This document contains no calculations or measurements, only machine-learned estimates of what each named method would give. Some random noise has been added.

Density functional theory with estimated r2SCAN meta-GGA puts the segregation energy (negative when the best interface site is more stable than a site inside the semiconductor) for the In-on-Si substitution located at the silicon(111)/Mg2La boundary (remark: an idealized interface) at -1.6 eV.
With the estimated r2SCAN meta-GGA functional, the minimum segregation energy (interface minus semiconductor interior, at the most favourable site) for Bi substituting for Si at the plane of contact between ruthenium and SiGe(001) (remark: an idealized interface) works out to -0.72 eV.
The interface segregation energy (referenced to the dopant inside the semiconductor, negative if the best interface site attracts it) for an interstitial Pd atom at the interface between Lu3Si5 and silicon(111) (remark: an idealized interface), according to estimated r2SCAN meta-GGA, is -1.3 eV.
The estimated r2SCAN meta-GGA number for the segregation energy (dopant energy at the best interface site minus that inside the semiconductor) of In on the Si sublattice at an interface site in the Ti3Cu4/silicon(110) stack (remark: an idealized interface) is -1.6 eV.
Next is Ta at an interstitial site sitting between the a-HfO2 film and the silicon(001) surface (remark: an idealized interface; a learned potential made the glass), where estimated r2SCAN meta-GGA puts the interfacial dopant segregation energy at 0.3 eV.
Modelling an extra Fe atom between lattice sites at the interface of SiGe(110) with an overlayer of lithium (remark: an idealized interface) with estimated r2SCAN meta-GGA, one finds that the interfacial segregation energy (energy at the preferred interface site, taking the semiconductor interior as zero) is -0.7 eV.
Density functional theory with estimated r2SCAN meta-GGA puts the energy of segregation (dopant at the optimal interface site minus dopant in the semiconductor) for As occupying one Si site at the buried interface of LaGa2-covered silicon(001) (remark: an idealized interface) at -0.59 eV.
For Bi substituting for Ge placed at the hafnium carbide (rock salt)-on-germanium(111) interface (remark: an idealized interface), the estimated r2SCAN meta-GGA segregation energy (dopant energy at the best interface site minus that inside the semiconductor) is about -1.59 eV.
Entry for the Nb_i defect where nickel disilicide meets germanium(110) (remark: an idealized interface): estimated r2SCAN meta-GGA interface segregation energy = -3.62 eV.
Applied to Zn at an interstitial site at the junction of a-Nb2O5 and silicon(001) (remark: an idealized interface; a learned potential made the glass), estimated r2SCAN meta-GGA gives the bulk-to-interface segregation energy as about -1.4 eV.
For the interface segregation energy for the Hf2Pd (relaxed from COD 1522586)/silicon(001) heterointerface hosting substitutional Zn on the Si site (remark: an idealized interface), the estimated r2SCAN meta-GGA value is -1.7 eV.
Checked the estimated r2SCAN meta-GGA interfacial segregation energy for one Li atom in an interstitial position at the interface that germanium(110) forms with rhenium (remark: an idealized interface) and got -0.82 eV.
The estimated r2SCAN meta-GGA data give the energy of segregation (dopant at the optimal interface site minus dopant in the semiconductor) for one vanadium atom in an interstitial position at the junction of a-Zr0.9Y0.1O1.95 and silicon(001) (remark: an idealized interface; a learned potential made the glass) as -0.61 eV.
